At the ML-HSE06 level, Si19H14I2O4 (space group #2) shows a predicted lowest direct bandgap of 2.59 eV.
According to ML-r2SCAN, La2PtZn3Al4 (space group #115) (remark: probably metallic, and in good metals electrons carry most of the heat) has a κph,min of 0.757 W/(m·K).
At the ML-r2SCAN level, In3SiNi3PbAu (space group #139) shows an interband part of Im ε(ω) at a photon energy of 2 eV of 21.2.
According to ML-r2SCAN, HfTi2NiRh2Al3 (space group #38) has an interband part of Im ε(ω) at a photon energy of 2 eV of 25.1.
According to ML-r2SCANh, of the electrons alone, at long wavelengths, V2Te3O11 (space group #14) has an optical birefringence of 0.174.
At the ML-r2SCAN+rVV10 level, Si2B11As (space group Cm) (at 300 K) shows a lattice contribution to the thermal conductivity of 77 W/(m·K).
At the ML-r2SCAN + SOC level, CsV3O8 (space group P21/m) shows a spin-splitting coefficient αVB of 0.0000 eV Å.
According to ML-r2SCAN+rVV10, C30H20Co2N6O8 (space group P-1) has a TMF of 29 K.